- EuNiAs2 [Cmcm]: ML-DFT-r2SCAN intrinsic resistivity at 300 K 37.4 μΩ·cm
- tetragonal Al₃GaN₁₆Ti₁₆ [No. 87]: ML-DFT-PBEsol intrinsic resistivity at 300 K 43.2 μΩ·cm
- TiNb3Al2C2 [P3m1]: ML-DFT-PBEsol intrinsic resistivity at 300 K 20.6 μΩ·cm
- trigonal Ba₃Ir₆O₁₉Rb [No. 164]: ML-DFT-r2SCAN intrinsic resistivity at 300 K 101 μΩ·cm
- monoclinic AsInPd₄RuTe [No. 5]: ML-DFT-r2SCAN intrinsic resistivity at 300 K 44.5 μΩ·cm
- orthorhombic Au₇Cu₁₁Si₂ [No. 37]: ML-DFT-r2SCAN intrinsic resistivity at 300 K 15.9 μΩ·cm
- trigonal Cu₂LiN₂Sr [No. 164]: ML-DFT-r2SCAN intrinsic resistivity at 300 K 16.7 μΩ·cm
- Y2Zn19Mo [I4/mmm]: ML-PBEsol+SOC intrinsic resistivity at 300 K 32.8 μΩ·cm
- trigonal BiPtS₃ [No. 143]: ML-PBEsol+SOC intrinsic resistivity at 300 K 127 μΩ·cm
- cubic CGe₆NbNi₃ [No. 216]: ML-DFT-r2SCAN intrinsic resistivity at 300 K 61 μΩ·cm
- Nb3W [P4/mmm]: ML-PBEsol+SOC intrinsic resistivity at 300 K 11.6 μΩ·cm
- tetragonal Ge₇Pt₈RhY₈ [No. 119]: ML-DFT-r2SCAN intrinsic resistivity at 300 K 64 μΩ·cm
- tetragonal AsCuHfSn [No. 129]: ML-DFT-r2SCAN intrinsic resistivity at 300 K 22.0 μΩ·cm
- orthorhombic As₆Be₂Ga₃N₉V₂₀ [No. 38]: ML-DFT-r2SCAN intrinsic resistivity at 300 K 91 μΩ·cm
- monoclinic Er₄InNi₂Pd₄ [No. 12]: ML-DFT-r2SCAN intrinsic resistivity at 300 K 37.6 μΩ·cm
- monoclinic C₃Ni₂Sc₂ [No. 15]: ML-DFT-r2SCAN intrinsic resistivity at 300 K 59 μΩ·cm
- orthorhombic Mo₃Sn₂ [No. 62]: ML-DFT-PBEsol intrinsic resistivity at 300 K 63 μΩ·cm
- hexagonal C₂LiNb₃ [No. 194]: ML-DFT-r2SCAN intrinsic resistivity at 300 K 44.7 μΩ·cm
- hexagonal Al₄PdSc [No. 189]: ML-DFT-r2SCAN intrinsic resistivity at 300 K 20.9 μΩ·cm
- orthorhombic SiSn₂Sr [No. 63]: ML-DFT-r2SCAN intrinsic resistivity at 300 K 32.6 μΩ·cm
- orthorhombic La₆S₄Sn [No. 63]: ML-DFT-PBEsol intrinsic resistivity at 300 K 102 μΩ·cm
- cubic Au₃Pd [No. 204]: ML-PBEsol+SOC intrinsic resistivity at 300 K 5.0 μΩ·cm
- hexagonal AsFeSc₂ [No. 194]: ML-DFT-PBEsol intrinsic resistivity at 300 K 78 μΩ·cm
- cubic Ir₇Si₆Y₄ [No. 229]: ML-PBEsol+SOC intrinsic resistivity at 300 K 51 μΩ·cm